Estimates, from a fitted model

# ML-estimated static dielectric constant; ML-estimated bulk modulus [GPa]; ML-estimated Young modulus [GPa]
B3O10Sr4Yb: 10.7 91 115
Cs3IrMo4O15: 9.3 33.9 41.3
Sc0.95V0.05N0.83O0.15: 27.6 199 329
Na2NiO8Si3: 6.0 67 86
CoGe2S7Sr2: 9.6 44.2 54
Ca3MgO13Ta2Ti2: 49.1 149 217
Bi0.3In0.7O4V: 20.6 97 100
LaO6SbSr2: 17.8 127 151
Eu4TiSe4O4: 20.0 90 92
BrF: 4.59 9.6 15.4
BaHgO7P2: 9.7 55 69
O12Sc4Si3: 9.9 175 230
BI3O9: 10.4 30.3 43.8
Ba2TbNbY0.0166Ce0.0014O6.04: 41.4 144 197
CaZrSe3 (space group Pnma): 35.9 60 73
Cs2K2SiO4: 9.0 37.1 36.7
hexagonal Cl3Sn (space group No. 176): 9.8 13.4 17.2
Ba2Ge2MnO7: 9.6 81 82
Te0.96Rh0.04: 44.8 24.3 42.1
KLiO: 10.0 40.6 51